Q: What does ML-r²SCAN+rVV10 with HSE06 band edges give for a Ti_Al center in aluminium thiophosphate [P-42c, no. 112] (remark: further charges may be stable)?
A: The E(0/1-) - E_VBM is 3.29 eV.

Task: estimate the ML-hybrid DFT (HSE06) result for a Si_N center in Y3ONS2 [C2/m, no. 12] (remark: further charges may be stable).
Answer: E(0/1-) - E_VBM 2.31 eV

Q: What does ML-hybrid DFT (HSE06) give for a Cu_In center in indium(III) phosphide [F-43m, no. 216] (remark: further charges may be stable)?
A: The E(0/1-) - E_VBM is 0.27 eV.

Q: What does ML-r²SCAN with HSE06 band edges give for a Sc_Ti center in hafnium titanate [P2/c, no. 13] (remark: further charges may be stable)?
A: The E(0/1-) - E_VBM is 0.79 eV.

Task: estimate the ML-hybrid DFT (HSE06) result for a C_As center in SnTe7As10S3 [P21/m, no. 11] (remark: further charges may be stable).
Answer: E(0/1-) - E_VBM 0.05 eV

Task: estimate the ML-r²SCAN with HSE06 band edges result for a B_Si center in Al2Si2O7 [C2/c, no. 15] (remark: further charges may be stable).
Answer: E(0/1-) - E_VBM 2.02 eV

Task: estimate the ML-DD-RSH-CAM result for C on As's site in Ca3AsCl3 [Pm-3m] (remark: further charges may be stable).
Answer: E(0/1-) - E_VBM 1.77 eV

Q: What does ML-hybrid DFT (HSE06) give for an O_i center in AgLi3O2 [Ibam, no. 72] (remark: further charges may be stable)?
A: The E(0/1-) - E_VBM is 1.38 eV.